Machine-learning estimates, not calculations

Fm-3m SnTe(100) on R-3m YOF(0001); ML-predicted r2SCAN+rVV10; work of separation (WoS): 0.28 J/m²
Cmcm CaAg(001) on I4/mmm TiGa3(112); ML-predicted r2SCAN+rVV10; work of separation (WoS): 1.76 J/m²
Ir3Ge7(100)/Ag(100) interface; ML-predicted r2SCAN+rVV10; work of separation (WoS): 1.92 J/m²
Sr3Ti2O7(001)/AgCl(100) interface; ML-predicted r2SCAN+rVV10; work of separation (WoS): 1.05 J/m²
Im-3m W(110) on Cmce LaOS(201); ML-predicted r2SCAN+rVV10 (remark: this method failed a lab check: work of separation); work of separation (WoS): 2.09 J/m²
C2/m CuNbO3(110) on P3121 BiPO4(10-10); ML-predicted r2SCAN+rVV10; work of separation (WoS): 1.17 J/m²
Au(111)/Rb2TeCl6(111) interface; ML-predicted r2SCAN+rVV10 (remark: this method failed a lab check: work of separation); work of separation (WoS): 0.36 J/m²
P63/mmc TiSe(10-10) on P2/c InNbO4(11-1); ML-predicted r2SCAN+rVV10 (remark: this method failed a lab check: work of separation); work of separation (WoS): 1.51 J/m²
Ti(0001)/Pd(111) interface; ML-predicted r2SCAN+rVV10; work of separation (WoS): 5.72 J/m²
Hf2Si(001)/SrZnO2(101) interface; ML-predicted r2SCAN+rVV10 (remark: this method failed a lab check: work of separation); work of separation (WoS): 2.42 J/m²
Nb2Se(100)/Nb3B4(001) interface; ML-predicted r2SCAN+rVV10; work of separation (WoS): 3.25 J/m²
Fm-3m HfB12(110) on I41md TaP(103); ML-predicted r2SCAN+rVV10; work of separation (WoS): 3.06 J/m²